Approximate values: calculated results with some random noise added.

The 3D migration barrier that approximate r²SCAN assigns to F hopping between interstitial positions in gallium antimonide (F-43m, zinc-blende, -1 charge state) is 0.3 eV.
We report the approximate r²SCAN partition energy E_part (in In0.5Al0.5As − in In0.5Ga0.5As) for Ge in place of Al, Ga or In at the interface of In0.5Al0.5As on In0.5Ga0.5As(001) (1.44×10¹⁴ per cm²) as 0.04 eV.
The approximate r²SCAN+rVV10 with HSE06 band edges prediction for the valence band offset E_v(HgCdTe2) − E_v(Ba2PCl) of HgCdTe2(001) [P-4m2] [zincblende (100)] on a Ba2PCl(10-14) [R-3m] substrate is about -0.3 eV.
The predicted metastable acceptor level (0/-) below E_c for Sr_Hf–H_i in ordered Hf0.5Zr0.5O2 (Pc, ordered mixed crystal), using approximate HSE06, is about 4.3 eV.
Approximate r²SCAN puts the maximum E_saddle among steps that move the dopant for V_Hf-mediated Nb_Hf diffusion in hafnium oxide (P21/c, monoclinic, -3 charge state) at about 2.88 eV.
The table lists the approximate r²SCAN diffusivity activation energy E_A for V_W-mediated Mn_W diffusion in tungsten (Im-3m, bcc) as about 5.44 eV.
In the approximate r²SCAN+rVV10 with HSE06 band edges description of ZnGeN2(010) [Pna21] on a SiO2(101) [P41212] substrate, the valence band offset E_v(ZnGeN2) − E_v(SiO2) is 1.10 eV.
For the interface segregation energy with respect to a bulk-like site in In0.5Ga0.5P of H as an interstitial at the interface of In0.5Al0.5P on In0.5Ga0.5P(001) (1.55×10¹⁴ per cm²), approximate r²SCAN yields about 0.08 eV.
Based on approximate HSE06+SOC, the valence band offset E_v(AlP) − E_v(In0.375Al0.625P) for an AlP/In0.375Al0.625P heterostructure, pseudomorphic on GaAs(110) is estimated at 0.03 eV.
For C_Si at the GaP/Si(001) heterointerface (1.69×10¹⁴ cm⁻²), the band offset shift (GaP − Si) at the approximate HSE06 level of theory is 0.03 eV.
Using approximate HSE06, we find that the transition level (4+/3+) below E_c for N_O–N_O in monoclinic hafnium oxide (P21/c) is about 4.88 eV.
Turning to B for Si in plane 2 (site 2, with 1 Ti, 1 Ge and 3 Si as neighbours) at a contact of amorphous Ti0.50(Si,Ge)0.50 on Si0.5Ge0.5, sample 4, the approximate HSE06+SOC electron injection barrier shift amounts to 0.20 eV.
Property: lowest calculated energy vs. the NN pair (charge -2, separation 4.37 Å); system: Li_Al–Y_Al in 2H-aluminum nitride; approximate r²SCAN value: about 0.0 eV.
For the P-for-Si substitution at plane 5, site 2 (4-fold coordinated by Si) in a-Ti0.33Si0.67-on-Si contact sample 1, we find the approximate HSE06+SOC ΔE_seg (bulk reference) to be about -0.53 eV.
As for Ca_Ga–F_i in wurtzite gallium nitride (P63mc) (remark: Ca_Ga–F_i(+1) can rearrange into a lower defect; Ca_Ga–F_i(0) can rearrange into a lower defect; Ca_Ga–F_i can rearrange into a lower defect), the donor level (+/0) below E_c with approximate HSE06 comes out at 3.18 eV.
In approximate r²SCAN+rVV10 with HSE06 band edges, the valence band offset E_v(MoO3) − E_v(InSe) associated with an InSe/MoO3 van der Waals heterostructure (remark: unreliable, as it has next to no gap; this method failed a lab check: barrier for holes) is -2.43 eV.
For reference, the approximate r²SCAN solute segregation energy ΔE_seg referenced to a bulk-like site in Si for Te in place of Ge or Si at the interface of Si0.75Ge0.25 on Si(001) (0.84×10¹⁴ per cm²) (remark: the alloy is an ordered stand-in) is about 0.0 eV.
Next is LaRhO3(100) [Pnma] on a BiFeO3(11-20) [R3c] substrate, where approximate r²SCAN+rVV10 with HSE06 band edges puts the valence band offset E_v(LaRhO3) − E_v(BiFeO3) at 0.7 eV.
